According to ML-HSE06, non-crystalline Si0.54La0.45Ti0.01O1.521N0.169 (remark: a learned potential made the glass) has an estimated band gap including tail states of 4.83 eV.

According to ML-HSE06, non-crystalline Si0.65Ta0.29Y0.06O1.058N0.705 (remark: a learned potential made the glass) has an estimated band gap including tail states of 3.36 eV.

According to ML-r²SCAN, amorphous As68Ta32 oxide (remark: a learned potential made the glass) has an estimated band gap including tail states of 3.44 eV.

According to ML-r²SCAN, non-crystalline 70.1GeO2·14.9Ta2O5·14.9MgO (remark: a learned potential made the glass) has an estimated band gap including tail states of 3.73 eV.

At the ML-HSE06 level, amorphous SiYOxNy (Si:Y = 91:9, O:N = 83:17) (remark: a learned potential made the glass) shows an estimated band gap including tail states of 4.86 eV.

At the ML-HSE06 level, non-crystalline Ge27Si6Se67 (remark: a learned potential made the glass) shows an estimated band gap excluding tail states of 2.30 eV.

At the ML-HSE06 level, non-crystalline Ge19Te15Se66 (remark: a learned potential made the glass) shows an estimated band gap excluding tail states of 2.06 eV.

At the ML-HSE06 level, non-crystalline 65.2SiO2·24.3TiO2·10.5Sc2O3 (remark: a learned potential made the glass) shows an estimated band gap including tail states of 4.65 eV.